Learned estimates of DFT results for possibly hypothetical materials (not calculations).

ML-r²SCAN run on amorphous 45.9Al2O3–37.6La2O3–16.5HfO2 (mol%) (remark: a learned potential made the glass) finished: dielectric constant κ (static) = 16.5
ML-r²SCAN run on amorphous 69.5Al2O3–25.4TiO2–5.1HfO2 (mol%) (remark: a learned potential made the glass) finished: dielectric constant κ (static) = 11.1
ML-r²SCAN run on amorphous 37Ta2O5–34.2ZrO2–28.8TiO2 (mol%) (remark: a learned potential made the glass) finished: dielectric constant κ (static) = 21.5
ML-r²SCAN run on amorphous 28.2La2O3–53.8TiO2–17.9BaO (mol%) (remark: a learned potential made the glass) finished: dielectric constant κ (static) = 21.1
ML-r²SCAN run on amorphous Y0.5Al0.36Si0.14O0.974N0.398 (remark: a learned potential made the glass) finished: dielectric constant κ (static) = 14.5
ML-r²SCAN run on amorphous Si0.95Ta0.05O0.57N0.97 (remark: a learned potential made the glass) finished: dielectric constant κ (static) = 7.48
ML-r²SCAN run on amorphous Hf50Fe42W8 oxide (remark: a learned potential made the glass) finished: dielectric constant κ (static) = 17.3
ML-r²SCAN run on amorphous Mo38Al31Si26Zr5 oxide (remark: a learned potential made the glass) finished: dielectric constant κ (static) = 7.6
ML-r²SCAN run on amorphous 77Ga2O3–13Al2O3–10Ta2O5 (mol%) (remark: a learned potential made the glass) finished: dielectric constant κ (static) = 11.5
ML-r²SCAN run on amorphous 44.4SiO2–22.2Na2O–16.7B2O3–16.7ZrO2 (mol%) (remark: a learned potential made the glass) finished: dielectric constant κ (static) = 6.63
ML-r²SCAN run on amorphous In51Zn17Al17Ge15 oxide (remark: a learned potential made the glass) finished: dielectric constant κ (static) = 13.3
ML-r²SCAN run on amorphous Si0.53Al0.28B0.19O1.537N0.152 (remark: a learned potential made the glass) finished: dielectric constant κ (static) = 4.90
ML-r²SCAN run on amorphous Ge69Ta31 oxide (remark: a learned potential made the glass) finished: dielectric constant κ (static) = 9.1
ML-r²SCAN run on amorphous 47.1Ta2O5–45.6SiO2–7.4WO3 (mol%) (remark: a learned potential made the glass) finished: dielectric constant κ (static) = 11.8
ML-r²SCAN run on amorphous Sb39Ag17Se36Sn8 (remark: a learned potential made the glass) finished: dielectric constant κ (static) = 34.1
ML-r²SCAN run on amorphous 74SnO2–18ZnO–8WO3 (mol%) (remark: a learned potential made the glass) finished: dielectric constant κ (static) = 14.9